compound  space group  system  theory  total magnetic moment change ΔM upon vacancy formation [μ_B]
Tl2MgO4  C2  neutral O vacancy  ML-r2SCAN+rVV10  0.002
orthorhombic La2NaN3 (lanthanum sodium nitride)  No. 63  neutral nitrogen monovacancy (VN)  ML-DFT-r2SCAN  0.704
tetragonal Rb2NaLi4La2Nb4O22  No. 139  neutral oxygen monovacancy (VO)  ML-DFT-r2SCAN  -0.107
SrTe  P63/mmc  neutral Te vacancy  ML-r2SCAN+rVV10  0.003
orthorhombic Fe5Sn intermetallic  No. 65  neutral tin monovacancy (VSn)  ML-DFT-r2SCAN  1.089
cubic Ti8B4CN  No. 225  neutral nitrogen monovacancy (VN)  ML-DFT-r2SCAN  -0.002
Cu2Ta4O11  R-3c  neutral O vacancy  ML-r2SCAN+U  -0.005
cubic LiYCu6Ga4Rh4O24  No. 195  neutral copper monovacancy (VCu)  ML-DFT-r2SCAN  2.230
monoclinic Al5O8 (aluminum oxide)  No. 12  neutral aluminum monovacancy (VAl)  ML-r2SCAN+U  -0.038
monoclinic Cu2Se3S  No. 9  neutral copper monovacancy (VCu)  ML-r2SCAN+rVV10  -0.002
monoclinic La2Mo2C3 (lanthanum molybdenum carbide)  No. 12  neutral carbon monovacancy (VC)  ML-DFT-r2SCAN  -0.001
ScTl3Sb2Se6  P1  neutral Se vacancy  ML-DFT-r2SCAN  0.003